amorphous boron hafnium oxide (B0.63Hf0.37O1.685) by ML-r2SCAN+rVV10 (remark: a learned potential made the glass) -> Young's modulus 78 GPa
amorphous Sb-Te-Si-S (26 at.% Te, 24 at.% Si and 23 at.% S, balance Sb) by ML-r2SCAN+D3 (remark: a learned potential made the glass) -> formation energy -0.13 eV/atom
amorphous Te-Se-Ag (38 at.% Se and 19 at.% Ag, balance Te) by ML-r2SCAN+rVV10 (remark: a learned potential made the glass) -> density 6.09 g/cm³
amorphous Si-Ca-O (cation ratio Si:Ca = 83:17) by an ML model of a learned potential -> density 2.40 g/cm³
TiAl(101) deposited on rock salt-structured VC(001) by ML-r2SCAN+rVV10 (remark: this method failed a lab check) -> work of separation 3.09 J/m²
amorphous zinc bismuth tin oxide (Zn0.67Bi0.17Sn0.16O1.245) by ML-r2SCAN+rVV10 (remark: a learned potential made the glass) -> Young's modulus 84 GPa
La5InTe8 (I-4) by ML-r2SCAN+rVV10 -> shear modulus 25.2 GPa
Ni2W3O8 (Pmn21) by ML-r2SCAN, with HSE06's ε∞ -> static dielectric constant 13.2
amorphous silicon barium boron oxide (Si0.49Ba0.29B0.22O1.6) by ML-r2SCAN+rVV10 (remark: a learned potential made the glass) -> Young's modulus 47.4 GPa
tetragonal Mg2Al2ZnO6 (P4/nmm) by ML-DFT-r2SCAN -> electronic permittivity 3.18
HfO2(010) [Pbca] on a rhombohedral LaCuO2(01-12) substrate by ML-r2SCAN+rVV10 with HSE06 band edges -> valence offset (film less substrate) -1.67 eV
amorphous hafnium tungsten tantalum oxide (Hf0.58W0.34Ta0.08O2.38) by ML-DFT-r2SCAN (remark: a learned potential made the glass) -> static dielectric constant 14.5
orthorhombic Ca2HfO4 (Pbca) by ML-r2SCAN, quasi-harmonic to first order -> mean linear thermal expansion at 300 K by r2SCAN 7.7 10⁻⁶/K
triclinic Sc17Al12In2Co3 (P1) by ML-DFT-r2SCAN -> bulk modulus 82 GPa
tetragonal Bi2OS2 (P4/nmm) by ML-r2SCAN and r2SCAN+rVV10 -> electronic permittivity 14.3
tetragonal Tl2SBr6 (I4/m) by ML-r2SCAN+rVV10 -> hole mass 1.72 m_e
(010) monoclinic Cu3Ta8S24 surface (Pm) by ML-DFT-r2SCAN -> work function 5.72 eV
(100) tetragonal CaY2Cu3 surface (P4/mmm) by ML-DFT-r2SCAN -> surface energy 1.24 J/m2
Ta(110) on SrF2(111) (fluorite structure) by ML-r2SCAN+rVV10 (remark: this method failed a lab check) -> work of separation 0.61 J/m²
amorphous bismuth tungsten tellurium oxide (Bi0.52W0.36Te0.12O2.1) by ML-DFT-r2SCAN (remark: a learned potential made the glass) -> static dielectric constant 21.1
Ca5Si3 on an O-terminated diamond(001) substrate by ML-r2SCAN with HSE06 band edges (remark: this method failed a lab check) -> electron barrier 3.52 eV
rhombohedral Sr3AgAsO6 (R-3c), at 300 K by ML-DFT-r2SCAN -> isotopically pure lattice thermal conductivity 2.61 W/(m K)
(100) orthorhombic FrNbBAsO6 surface (Pna21) by ML-DFT-r2SCAN -> ionization energy 5.47 eV
CaCoRuSi2 (I41/amd) by ML-DFT-r2SCAN -> formation energy -0.67 eV/atom